Machine-learning estimates, not calculations

tetragonal ZrO2, interstitial aluminum (Al_i) diffusion, q = +3 by ML-r²SCAN => migration barrier 2.23 eV
4H-SiC, defect pair of a phosphorus-for-silicon substitution and an indium-for-carbon substitution by estimated HSE06 (remark: shallow levels aren't counted) => transition level above valence band (+2/+1) 0.42 eV
diamond-cubic Si, interstitial nitrogen (N_i) diffusion, q = 0 by ML-HSE06 => migration barrier 1.08 eV
alpha-Al2O3 (R-3c), Cl on O's site next to Fe on Al's site by ML-estimated HSE06 => binding energy (positive if they attract) (Cl_O(+1) + Fe_Al(+1) → Cl_O–Fe_Al(+2)) 0.01 eV
polar orthorhombic HfO2, hafnium-vacancy-assisted migration of hafnium-site beryllium, q = -6 by surrogate r²SCAN => migration barrier 2.01 eV
wurtzite GaN, defect pair of interstitial chromium and a hafnium-for-gallium substitution by ML-HSE06 => binding energy (positive if they attract) (Hf_Ga(+1) + Cr_i(0) → Hf_Ga–Cr_i(+1)) 0.43 eV
w-AlN, defect pair of interstitial carbon and a strontium-for-aluminum substitution by estimated HSE06 (remark: shallow levels aren't counted) => transition level above valence band (+1/0) 2.28 eV
rutile GeO2 (No. 136), defect pair of a silicon-for-germanium substitution and an indium-for-germanium substitution by ML-estimated HSE06 (remark: shallow levels aren't counted) => transition level above valence band (+1/0) 0.04 eV
B1 MgO, defect pair of the magnesium vacancy and a lutetium-for-magnesium substitution by ML-HSE06 => binding energy (positive if they attract) (Fermi level at the conduction band's bottom) 1.02 eV
zincite (ZnO), defect pair of interstitial sodium and a scandium-for-zinc substitution by ML-HSE06 => binding energy (positive if they attract) (between neutral defects) -0.48 eV